Neural-network predictions for possibly hypothetical materials.

amorphous Hf42Ge8Se50 by ML-r2SCAN+rVV10 (remark: a learned potential made the glass) -> mass per unit volume 9.29 g/cm3
a-GaSiOx (Ga:Si = 95:5) by ML-r2SCAN+rVV10 (remark: a learned potential made the glass) -> mass per unit volume 5.06 g/cm3
a-Zr0.56Si0.15Al0.15Lu0.14Ox by ML-r2SCAN+rVV10 (remark: a learned potential made the glass) -> mass per unit volume 5.27 g/cm3
amorphous Si59Al23B18 oxynitride with 54% N by ML-r2SCAN+rVV10 (remark: a learned potential made the glass) -> mass per unit volume 2.73 g/cm3
amorphous Si78Ti22 oxide by ML-r2SCAN+rVV10 (remark: a learned potential made the glass) -> mass per unit volume 2.42 g/cm3
a-Sn–As–Te (33 at.% Sn, 7 at.% As and 60 at.% Te) by ML-r2SCAN+rVV10 (remark: a learned potential made the glass) -> mass per unit volume 5.94 g/cm3
amorphous Zr78Ta14La8 oxide by ML-r2SCAN+rVV10 (remark: a learned potential made the glass) -> mass per unit volume 6.02 g/cm3
a-B–C–N (36 at.% B, 13 at.% C and 51 at.% N) by ML-r²SCAN (remark: a learned potential made the glass) -> mass per unit volume 3.05 g/cm3
Ta–Co–B metallic glass (44 at.% Ta, 31 at.% Co and 25 at.% B) by ML-r²SCAN (remark: a learned potential made the glass) -> mass per unit volume 13.27 g/cm3
amorphous Zr44Ta29Ge15Te12 oxide by ML-r2SCAN+rVV10 (remark: a learned potential made the glass) -> mass per unit volume 5.98 g/cm3
amorphous Sr81Ni19 oxide by ML-r2SCAN+rVV10 (remark: a learned potential made the glass) -> mass per unit volume 4.57 g/cm3
amorphous P60In40 oxide by ML-r2SCAN+rVV10 (remark: a learned potential made the glass) -> mass per unit volume 4.03 g/cm3
a-Si0.49La0.45Ta0.06Ox by ML-r2SCAN+rVV10 (remark: a learned potential made the glass) -> mass per unit volume 4.78 g/cm3
amorphous Ge83P17 oxynitride with 30% N by ML-r2SCAN+rVV10 (remark: a learned potential made the glass) -> mass per unit volume 3.98 g/cm3
a-Ge–Sb–Se–S (19 at.% Ge, 13 at.% Sb, 34 at.% Se and 34 at.% S) by ML-r2SCAN+rVV10 (remark: a learned potential made the glass) -> mass per unit volume 3.80 g/cm3
amorphous zirconium aluminum hafnium oxynitride (Zr0.5Al0.36Hf0.14O0.929N0.594) by ML-r2SCAN+rVV10 (remark: a learned potential made the glass) -> mass per unit volume 5.55 g/cm3
amorphous Zn76Ti19Si5 oxide by ML-r2SCAN+rVV10 (remark: a learned potential made the glass) -> mass per unit volume 5.06 g/cm3
amorphous B80Ti20 oxynitride with 67% N by ML-r2SCAN+rVV10 (remark: a learned potential made the glass) -> mass per unit volume 2.71 g/cm3
amorphous Y44In33Al23 oxide by ML-r2SCAN+rVV10 (remark: a learned potential made the glass) -> mass per unit volume 5.33 g/cm3
cobalt-tantalum-phosphorus metallic glass (70 at.% Co, 20 at.% Ta and 10 at.% P) by ML-r²SCAN (remark: a learned potential made the glass) -> mass per unit volume 11.07 g/cm3
a-Ta0.43Sr0.36Hf0.18Si0.03Ox by ML-r2SCAN+rVV10 (remark: a learned potential made the glass) -> mass per unit volume 6.83 g/cm3
Fe–Ti–Si metallic glass (83 at.% Fe, 11 at.% Ti and 6 at.% Si) by ML-r²SCAN (remark: a learned potential made the glass) -> mass per unit volume 7.10 g/cm3
amorphous boron silicon oxynitride (B0.53Si0.47O0.922N0.542) by ML-r2SCAN+rVV10 (remark: a learned potential made the glass) -> mass per unit volume 2.19 g/cm3
a-In0.5Sn0.25B0.15W0.1Ox by ML-r2SCAN+rVV10 (remark: a learned potential made the glass) -> mass per unit volume 6.37 g/cm3
Zr–Ta–Al metallic glass (53 at.% Zr, 26 at.% Ta and 21 at.% Al) by ML-r²SCAN (remark: a learned potential made the glass) -> mass per unit volume 8.20 g/cm3
amorphous Zn74Mg19Mo7 oxide by ML-r2SCAN+rVV10 (remark: a learned potential made the glass) -> mass per unit volume 5.20 g/cm3
a-Ti0.52Al0.36Hf0.12Ox by ML-r2SCAN+rVV10 (remark: a learned potential made the glass) -> mass per unit volume 4.51 g/cm3
a-Ba0.54Zr0.46Ox by ML-r2SCAN+rVV10 (remark: a learned potential made the glass) -> mass per unit volume 5.28 g/cm3
a-W0.48Sn0.26Al0.26Ox by ML-r2SCAN+rVV10 (remark: a learned potential made the glass) -> mass per unit volume 5.45 g/cm3
W–Fe–Si metallic glass (60 at.% W, 17 at.% Fe and 23 at.% Si) by ML-r²SCAN (remark: a learned potential made the glass) -> mass per unit volume 14.66 g/cm3
Fe–Mo–B metallic glass (88 at.% Fe, 3 at.% Mo and 9 at.% B) by ML-r²SCAN (remark: a learned potential made the glass) -> mass per unit volume 7.63 g/cm3
amorphous scandium boron lanthanum oxynitride (Sc0.9B0.06La0.04O0.846N0.436) by ML-r2SCAN+rVV10 (remark: a learned potential made the glass) -> mass per unit volume 3.91 g/cm3